# A fitted model's guesses (not simulated directly)

With ML-r2SCAN+rVV10, we obtain for double-layer CuTe2Br (remark: this method failed a lab check) a work of separation of 0.314 J/m².
Calculations on amorphous Sn17Mg17Se66 with ML-r2SCAN+rVV10 (remark: a learned potential made the glass) yield a Young's modulus of 29.0 GPa.
Calculations on RhGeTe (space group P21) with ML-r2SCAN, quasi-harmonic to first order yield a mean linear thermal expansion at 300 K by r2SCAN of 8.5 10⁻⁶/K.
With ML-r2SCAN, we obtain for the Mn-Al compound MnAl5 (space group P6322) a formation energy of -0.12 eV per atom.
Calculations on a (010) slab of PdAlTe4 (palladium aluminum telluride) (space group C2/m) with ML-r2SCAN+rVV10 yield a surface energy of 0.37 J/m².
Calculations on a Ge/Sn0.03125Si0.96875 heterostructure on a (110) GaAs substrate with ML-HSE06 + SOC (remark: this method failed a lab check) yield a hole barrier from the first layer into the second of 0.54 eV.
Calculations on the (10-1) surface of Ba2AsSe5 (space group Cm) with ML-r2SCAN+rVV10 yield a work function of 4.56 eV.
With ML-r2SCAN+rVV10, quasi-harmonic to first order, we obtain for Ac2Hf2O7 (space group Fd-3m) a mean linear thermal expansion at 300 K by r2SCAN of 8.3 10⁻⁶/K.
Calculations on Heusler Co2TaAl(111) surface with an ML model of the study of adsorption in HSE06 (starting from r2SCAN's structures) yield an adsorption energy of Cl by HSE06 of -2.07 eV.
With ML-r2SCAN, we obtain for the (Ra_Ta + Ta_Ra) defect complex in Ra2Ta2O7 (radium tantalum oxide) (space group Cmc21) (charge: 0) an energy to exchange two nearby atoms of 5.18 eV.
With an ML model of the study of adsorption in HSE06+D4 (starting from r2SCAN's structures), we obtain for BaCu8Te6S(221) surface (space group Pm-3) an adsorption energy of O by HSE06+D4 of 1.34 eV.
With ML-r2SCAN+rVV10 with HSE06 band edges, we obtain for As(P) in Sr3P4 (strontium phosphide) (space group Fdd2) (defect formation energy minimized over growth conditions) (remark: further charges may be stable) a formation energy with Fermi level in mid gap of 0.11 eV.
With ML-r2SCAN, we obtain for SB3 (space group P21/c) a bulk modulus of 101 GPa.
Calculations on a dilute Ga dopant in iron (space group P63/mmc) with ML-r2SCAN yield a heat of solution from its element of -0.42 eV.
Calculations on Ba3CaAm2O9 (barium calcium americium oxide) (space group C2/c) with ML-HSE06 yield an estimated band gap of 2.81 eV.
With ML-r2SCANh, we obtain for Ti2Zn3C3O13 (space group C2/m) (remark: without LO-TO splitting) a highest zone-center phonon of 1465 cm⁻¹.